Estimates for ideal, clean interfaces

| Formula | Functional | Remark | Result |
|---|---|---|---|
| R-3m RbErO2(10-14) on R3m KNO3(11-20) | ML-estimated r²SCAN+rVV10 | - | ideal work of separation (W_sep) 0.6 J m⁻² |
| Cmcm ScSi(111) on P4/nmm TaMoN(001) | ML-estimated r²SCAN+rVV10 | - | ideal work of separation (W_sep) 1.51 J m⁻² |
| GaAs(110) [F4̄3m]/ZnF₂(110) [P4₂/mnm] interface | ML-estimated r²SCAN+rVV10 | - | ideal work of separation (W_sep) 0.4 J m⁻² |
| Rh(111)/zircon-type YPO₄(100) | ML-estimated r²SCAN+rVV10 | this method failed a lab check: a work of adhesion's change between two substrates | separation work 0.9 J m⁻² |
| NbPd₃(001) [I4/mmm]/LaRh₂(111) [Fd3̄m] interface | ML-estimated r²SCAN+rVV10 | - | ideal work of separation (W_sep) 3.37 J m⁻² |
| Ta₂B(101) [I4/mcm]/Ba₂PCl(101̄4) [R3̄m] interface | ML-estimated r²SCAN+rVV10 | this method failed a lab check: work of separation | ideal work of separation (W_sep) 1.46 J m⁻² |
| YSi(010) [Cmcm]/Ca₂PI(0001) [R3̄m] interface | ML-estimated r²SCAN+rVV10 | this method failed a lab check: work of separation | ideal work of separation (W_sep) 0.51 J m⁻² |
| Pd₃S(001) [Cmcm]/Pt(110) [Fm3̄m] interface | ML-estimated r²SCAN+rVV10 | - | ideal work of separation (W_sep) 3.28 J m⁻² |